## Ti3NbGeP3C2 [P3m1]
ML-r²SCAN results
energy of formation: -0.82 eV/atom

## zinc tin sulfide (ZnSnS2) [I-42d]
ML-HSE06+D3 results
energy of formation: -0.56 eV/atom

## Hf-Al-Ni compound HfAl2Ni8 [C2/m]
ML-r²SCAN results
energy of formation: -0.39 eV/atom

## Ba-Ag-Zn compound Ba4Ag3Zn [Pmm2]
ML-r²SCAN results
energy of formation: -0.22 eV/atom

## La-Zn-Ga compound LaZnGa4 [Cmcm]
ML-r²SCAN results
energy of formation: -0.38 eV/atom

## Sn-Ti-Pd-Al compound Sn2TiPd3Al4 [P-4m2]
ML-r²SCAN results
energy of formation: -0.53 eV/atom

## BSbS3 [R3m]
ML-r²SCAN+rVV10 results
energy of formation: -0.31 eV/atom

## gallium iron sulfide (GaFe2S3) [Cmm2]
ML-r²SCAN results
energy of formation: -0.60 eV/atom